Estimated by a model fitted to DFT

Calculations on B_Ga–Mn_i in monoclinic Ga2O3 with ML-estimated hybrid DFT (HSE06) yield a pairing energy (positive means attraction) for (B_Ga-Mn_i)⁰ from B_Ga⁰ + Mn_i⁰ of 0.71 eV. Calculations on Mn_Si–Si_N in beta-Si3N4 [P63/m] with ML-estimated hybrid DFT (HSE06) yield a pairing energy (positive means attraction) for (Mn_Si-Si_N)⁻² from Mn_Si⁻¹ + Si_N⁻¹ of 1.31 eV. With surrogate hybrid DFT (HSE06), we obtain for Al_In–Si_In in CuAu-type InGaAs2 (an ordered alloy) a pairing energy (positive means attraction) for (Al_In-Si_In)⁺¹ from Al_In⁰ + Si_In⁺¹ of -0.08 eV. Calculations on Zr_Si–Be_i in low quartz (SiO2) with ML-hybrid DFT (HSE06) yield a pairing energy (positive means attraction) for (Zr_Si-Be_i)⁺² from Zr_Si⁰ + Be_i⁺² of 0.39 eV. Calculations on B_N–Ca_B in hexagonal BN with ML-predicted hybrid DFT (HSE06) yield a pairing energy (positive means attraction) for (B_N-Ca_B)⁻² from B_N⁻¹ + Ca_B⁻¹ of -0.47 eV. With surrogate hybrid DFT (HSE06), we obtain for Al_Sr–H_i in tetragonal SrTiO3 [I4/mcm] a pairing energy (positive means attraction) for (Al_Sr-H_i)⁺² from Al_Sr⁺¹ + H_i⁺¹ of 0.37 eV. Calculations on B_Si–Co_i in zinc-blende SiGe (an ordered alloy) with ML-estimated hybrid DFT (HSE06) yield a pairing energy (positive means attraction) for (B_Si-Co_i)⁰ from B_Si⁻¹ + Co_i⁺¹ of 0.5 eV. With ML-estimated hybrid DFT (HSE06), we obtain for Hf on Ga's site next to interstitial H in wurtzite GaN [P63mc] a pairing energy (positive means attraction) for neutral defects of 1.92 eV. With surrogate hybrid DFT (HSE06), we obtain for Na replacing Hf complexed with interstitial vanadium in monoclinic HfO2 [P21/c] a pairing energy (positive means attraction) for (Na_Hf-vanadium_i)⁻³ from Na_Hf⁻³ + vanadium_i⁰ of 0.64 eV. Calculations on As_Ga–v_As in GaAs with estimated hybrid DFT (HSE06) yield a pairing energy (positive means attraction) for Fermi energy at mid-gap of 1.49 eV. With ML-predicted hybrid DFT (HSE06), we obtain for F_Sb–P_Ga in GaSb a pairing energy (positive means attraction) for (F_Sb-P_Ga)⁺² from F_Sb⁰ + P_Ga⁺² of 1.06 eV. Calculations on Se_O–Fe_i in theta-Al2O3 with surrogate hybrid DFT (HSE06) yield a pairing energy (positive means attraction) for Fermi energy at mid-gap of 0.23 eV. With ML-estimated hybrid DFT (HSE06), we obtain for Zn_O–v_Zn in InGaZnO4 [P2/m] (an ordered alloy) a pairing energy (positive means attraction) for (Zn_O-v_Zn)⁺² from Zn_O⁺⁴ + v_Zn⁻² of 5 eV. With ML-estimated hybrid DFT (HSE06), we obtain for Cl_O–C_i in monoclinic ZrO2 a pairing energy (positive means attraction) for neutral defects of 1.76 eV. With ML-hybrid DFT (HSE06), we obtain for Sc on Hf's site next to interstitial Cr in HfZrO4 [Pc] (an ordered alloy) a pairing energy (positive means attraction) for neutral defects of 3.51 eV. Calculations on Zr_Al–C_i in AlN with surrogate hybrid DFT (HSE06) yield a pairing energy (positive means attraction) for (Zr_Al-C_i)⁺⁵ from Zr_Al⁺¹ + C_i⁺⁴ of -1.99 eV. With ML-estimated hybrid DFT (HSE06), we obtain for S_C–Mn_i in C [Fd-3m] a pairing energy (positive means attraction) for neutral defects of 3.07 eV. Calculations on B_C–Ru_C in 3C-SiC with ML-predicted hybrid DFT (HSE06) yield a pairing energy (positive means attraction) for (B_C-Ru_C)⁺¹ from B_C⁻¹ + Ru_C⁺² of 1.22 eV. Calculations on Cl_Si–Co_i in Si with surrogate hybrid DFT (HSE06) yield a pairing energy (positive means attraction) for Fermi energy at the valence band edge of -0.47 eV. Calculations on As_Y–P_Y in cubic Y2O3 [Ia-3] with ML-predicted hybrid DFT (HSE06) yield a pairing energy (positive means attraction) for (As_Y-P_Y)⁻² from As_Y⁻² + P_Y⁰ of 1.55 eV. With ML-hybrid DFT (HSE06), we obtain for Cl_S–Sn_Zn in zinc-blende ZnS [F-43m] a pairing energy (positive means attraction) for Fermi energy at the conduction band edge of 1.53 eV. Calculations on Al_Ga–Mn_Ga in GaP with ML-predicted hybrid DFT (HSE06) yield a pairing energy (positive means attraction) for Fermi energy at the conduction band edge of 0.03 eV. Calculations on Ta_Sn–C_i in tetragonal rutile SnO2 with ML-predicted hybrid DFT (HSE06) yield a pairing energy (positive means attraction) for (Ta_Sn-C_i)⁺¹ from Ta_Sn⁺¹ + C_i⁰ of 0.54 eV. With ML-predicted hybrid DFT (HSE06), we obtain for Sn_Zn–Ti_Zn in ZnO a pairing energy (positive means attraction) for neutral defects of 0.16 eV. With ML-predicted hybrid DFT (HSE06), we obtain for P_Ca–S_F in CaF2 [Fm-3m] a pairing energy (positive means attraction) for (P_Ca-S_F)⁻⁴ from P_Ca⁻³ + S_F⁻¹ of 0.3 eV. With ML-predicted hybrid DFT (HSE06), we obtain for F_O–Ga_Si in hafnon (HfSiO4) a pairing energy (positive means attraction) for (F_O-Ga_Si)⁰ from F_O⁺¹ + Ga_Si⁻¹ of 1.12 eV. Calculations on C_O–Si_La in hexagonal La2O3 with surrogate hybrid DFT (HSE06) yield a pairing energy (positive means attraction) for (C_O-Si_La)⁺⁵ from C_O⁺⁴ + Si_La⁺¹ of 1.66 eV. With ML-predicted hybrid DFT (HSE06), we obtain for C on Te's site next to Cu on Zn's site in ZnTe [F-43m] a pairing energy (positive means attraction) for neutral defects of 0.22 eV.